Neural-network predictions for known or invented materials:

Calculations on orthorhombic Ba1 O2(100) (space group Pna21) (from the bulk band edges) with ML-DFT-r2SCAN yield an electron affinity (EA) of 0.5 eV.
With ML-r2SCAN+rVV10, against HSE06's band edges, we obtain for a bismuth-on-tellurium substitution (Bi_Te) in rhombohedral Se1 Sr2 Te1 (space group R3m) a trap depth of the deepest defect level, relative to the nearest band edge of 1.2 eV.
Calculations on Zr2Rh5Ga (space group P4/mmm) with ML-DFT-r2SCAN yield a plasmonic quality factor −ε1/ε2 at 633 nm of 0.0.
Calculations on Ca5Mg5Pt3Rh2 (space group P21/c) with ML-DFT-r2SCAN yield an optical absorption per unit volume of a small spherical particle in water between 400 and 700 nm of 24 μm²/μm³.
Calculations on the Pt(001)/NaTaO3(001) interface with ML-r2SCAN+rVV10 (remark: this method failed a lab check) yield a Young contact angle θY of 122 °.
With ML-DFT-r2SCAN, we obtain for monoclinic Br3 Ca2 Cd4 O12 V3 (space group C2/c) a density of states effective mass of holes of 3.6 m0.
Calculations on triclinic B6 Co1 La3 Pd2 (space group P-1) with ML-DFT-r2SCAN yield an rms band velocity at the Fermi level of 2.7 ×10⁵ m/s.
Calculations on La3Ru2Cu (space group Pnma) with ML-DFT-r2SCAN yield a plasmonic quality factor −ε1/ε2 at 633 nm of 0.0.